Approximate values from a learned model for real and hypothetical materials (not simulated directly)

At the ML-r2SCAN meta-GGA level, Al₈Ir₄Y (space group Cccm) shows an atomization energy per atom of 5.6 eV/atom.
According to ML-r²SCAN+rVV10, Mo₂CrSc₂O₁₂ (space group Fmm2) has an atomization energy per atom of 6.0 eV/atom.
At the ML-r2SCAN meta-GGA level, SiSn₆Ir₄ (space group Pmn2₁) shows an atomization energy per atom of 5.1 eV/atom.
At the ML-r²SCAN+rVV10 level, BOCl (space group Pmmn) shows an atomization energy per atom of 5.5 eV/atom.
At the ML-r²SCAN+rVV10 level, BaP₄ (space group P4₁2₁2) shows an atomization energy per atom of 4.0 eV/atom.
According to ML-r²SCAN+rVV10, AlNb₃C (space group F4̄3m) has an atomization energy per atom of 6.8 eV/atom.
According to ML-r2SCAN meta-GGA, Cu₄InTi₂LaF (space group Cm) has an atomization energy per atom of 4.3 eV/atom.
At the ML-r2SCAN meta-GGA level, GaN₃ (space group P3̄m1) shows an atomization energy per atom of 3.9 eV/atom.